Estimates for ideal, clean interfaces

When YTaO₄(001) with a Ti₂InN(0001) overlayer is calculated with ML-r2SCAN+rVV10 (remark: this method failed a lab check: work of separation), the interfacial work of separation is 2.59 J/m2.
When Cd(0001) on ScB2(10−11) (aluminium diboride structure) is calculated with ML-r2SCAN+rVV10 (remark: this method has passed no lab check, and failed one on pairs that react), the interfacial work of separation is 1.56 J/m2.
We ran ML-r2SCAN+rVV10 on CaBr₂(010) with a VNi₃(112) overlayer (remark: this method failed a lab check: work of separation) and found that its interfacial work of separation is 0.83 J/m2.
We ran ML-r2SCAN+rVV10 on BaMoO₃(111) with an YCu₅(0001) overlayer and found that its interfacial work of separation is 2.45 J/m2.